Estimates, from a fitted model

Columns: ML-estimated band gap [eV]; ML-estimated formation enthalpy [eV/atom]; ML-estimated rigidity modulus [GPa]; ML-estimated characteristic Debye temperature [K]; ML-estimated hardness [HV]
Cu2MgO6W: 2.39 -1.85 56 412 761
Ba2Zn0.2Bi0.08B1.92S5.2: 2.93 -1.42 16.7 237 250
Lu2MnO6Zn: 2.17 -2.90 75 406 1200
GdKO2: 5.28 -3.00 48.5 375 360
Sb2Se0.5S2.5: 1.48 -0.28 16.4 208 90
CdI6K4: 4.10 -1.45 6.1 117 38
AlBr4Cd: 4.10 -1.23 6.2 127 76
Mg0.25Zn0.75GeAs2: 1.20 -0.24 35.4 311 639
BaF3Na: 10.09 -3.71 30.8 352 100
AgFe3P2S10: 1.61 -0.47 20.4 277 290
Ga5LuMnS10: 2.82 -1.13 24.3 281 360
LaSb0.06As0.94: 0.40 -1.65 38.7 263 390
NdYbO3: 4.03 -3.75 71 391 900
KLiCdO2: 3.18 -1.59 32.9 368 290
Cu2CdGe0.08Sn0.92Se4: 0.96 -0.44 21.1 223 210
monoclinic Ba0.99Ca0.01In2O4 [#14]: 2.84 -2.25 52 346 642